Compound	Symmetry	Theory	Compression modulus [GPa]
Nb30B32PdPt	Cmm2	ML-r²SCAN	271